Estimates from a network trained on simulations for possibly hypothetical materials (not first-principles results):

L12 NbRh3 / ML-r2SCAN meta-GGA / spin-orbit-corrected cohesive energy E_coh: 6.10 eV per atom
TaRu3Ga2 [P4/mmm, no. 123] / ML-r2SCAN meta-GGA / spin-orbit-corrected cohesive energy E_coh: 5.76 eV per atom
Ba2Mg3Pt2 [C2/m, no. 12] / ML-r2SCAN meta-GGA / spin-orbit-corrected cohesive energy E_coh: 3.38 eV per atom
HgAs5AuO15 [P312, no. 149] / ML-r2SCAN+rVV10 / spin-orbit-corrected cohesive energy E_coh: 3.85 eV per atom
Ti9CuNiTe4As3 [R3m, no. 160] / ML-r2SCAN meta-GGA / spin-orbit-corrected cohesive energy E_coh: 4.45 eV per atom
Al5CuIn3 [P63/mcm] / ML-r2SCAN meta-GGA / spin-orbit-corrected cohesive energy E_coh: 3.01 eV per atom
Y2Rh3AgSi4 [P-4m2, no. 115] / ML-r2SCAN meta-GGA / spin-orbit-corrected cohesive energy E_coh: 5.45 eV per atom
Y2ZnCu3 [P4mm, no. 99] / ML-r2SCAN meta-GGA / spin-orbit-corrected cohesive energy E_coh: 3.76 eV per atom